Machine-learning estimates, not calculations

{"formula": "HfO2", "sg": "Pca21", "case": "F replacing an O atom paired with a C_i interstitial", "xc": "estimated HSE06", "remark": "shallow levels aren't counted", "thermodynamic -3/-5 level above the valence band [eV]": 5.9}
{"formula": "β-Si3N4", "case": "substitutional germanium on the silicon sublattice next to a Zn_Si substitution", "xc": "surrogate HSE06", "remark": "shallow levels aren't counted", "thermodynamic 0/-1 level above the valence band [eV]": 0.71}
{"formula": "hexagonal GeO2", "case": "F-on-O substitution paired with one Se atom in place of a host O atom at nearest-neighbour distance", "xc": "ML-predicted HSE06", "remark": "shallow levels aren't counted", "(+3/+2) level measured from the valence band maximum [eV]": 0.4}
{"formula": "4H-SiC", "sg": "P63mc", "case": "C on Si's site next to interstitial vanadium (V, which isn't a vacancy)", "xc": "surrogate HSE06", "remark": "shallow levels aren't counted", "(+1/+2) level relative to the valence band maximum [eV]": 1.46}
{"formula": "alpha-quartz SiO2", "sg": "P3221", "case": "first-neighbour pair formed by the Ga-on-Si substitution and Li occupying one Si site", "xc": "estimated HSE06", "remark": "shallow levels aren't counted", "ε(-3/-4) referenced to the valence band edge [eV]": 5.36}
{"formula": "wurtzite AlN", "sg": "P63mc", "case": "nearest-neighbor pair of an Al vacancy and As on the N site", "xc": "ML-estimated HSE06", "remark": "shallow levels aren't counted", "ε(-1/-2) − E_V [eV]": 3.56}
{"formula": "sinoite (Si2N2O)", "case": "nearest-neighbour pair of a single La atom replacing Si and La on the Si sublattice", "xc": "estimated HSE06", "remark": "shallow levels aren't counted", "0/-1 level relative to the VBM [eV]": 1.78}
{"formula": "hexagonal La2O3", "case": "arsenic at a lanthanum site next to a missing lanthanum atom", "xc": "ML-predicted HSE06", "remark": "shallow levels aren't counted", "thermodynamic -1/-3 level above the valence band [eV]": 2.96}
{"formula": "h-BN", "case": "complex of Re in place of one B atom and a V_N vacancy", "xc": "estimated HSE06", "remark": "shallow levels aren't counted", "energy of the -1/-2 transition above the valence band top [eV]": 5.52}
{"formula": "silicon", "case": "substitutional vanadium atom adjacent to a substitutional Co atom", "xc": "estimated DFT-HSE06", "remark": "shallow levels aren't counted", "(+1/0) thermodynamic transition level above the valence band edge [eV]": 0.23}
{"formula": "bixbyite Sc2O3", "case": "nearest-neighbor pair of silicon at a scandium site and carbon at a scandium site", "xc": "ML-predicted HSE06", "remark": "shallow levels aren't counted", "transition level for 0/-2 relative to the VBM [eV]": 4.57}
{"formula": "Hf0.5Zr0.5O2 in hafnia's polar orthorhombic form, with Hf and Zr in alternate (001) planes", "case": "first-neighbour pair formed by an extra Cu atom between lattice sites and B occupying one Zr site", "xc": "ML-estimated HSE06", "remark": "shallow levels aren't counted", "location of ε(0/-2) above the valence band edge [eV]": 4.8}
{"formula": "β-Ga2O3", "case": "Y atom occupying a Ga site beside C substituting for O", "xc": "ML-predicted HSE06", "remark": "shallow levels aren't counted", "transition level above valence band (+1/0) [eV]": 2.71}
{"formula": "monoclinic ZrO2", "case": "Re_Zr-Ni_i complex", "xc": "ML-estimated HSE06", "remark": "shallow levels aren't counted", "transition level above valence band (0/-1) [eV]": 4.53}
{"formula": "rutile TiO2", "case": "Na_Ti-N_i pair", "xc": "estimated HSE06", "remark": "shallow levels aren't counted", "thermodynamic charge transition level (-3/-4) from the valence band [eV]": 2.3}
{"formula": "zinc-blende InP", "sg": "F-43m", "case": "single Sn atom replacing In in the first coordination shell of the Ga-on-P substitution", "xc": "ML-predicted HSE06", "remark": "shallow levels aren't counted", "+2/+1 thermodynamic level (from VBM) [eV]": 0.14}